Estimated by a model fitted to DFT

compound & space group & system & functional & result \\
\hline
GaN & P63mc & 0 state of vacancy-assisted W on Ga sites (with V_Ga), wurtzite & ML-estimated r2SCAN & diffusion barrier 2.78 eV \\
MgO & - & mobile interstitial Bi, q = +1, rock-salt & ML-HSE06 & migration barrier 1.07 eV \\
GaP & - & Mo interstitial carrying total charge 0, zinc-blende & ML-predicted r2SCAN & migration energy 1.12 eV \\
Cu2O & Pn-3m & Ru migration by the interstitial mechanism, cuprite, charge +3 & ML-HSE06 & migration enthalpy 1.06 eV \\
bcc Mo & - & Be_Mo-V_Mo pair & surrogate r2SCAN & migration barrier 1.31 eV \\
SiC & - & interstitial Fe atoms [+1], 4H & ML-predicted HSE06 & migration barrier 2.39 eV \\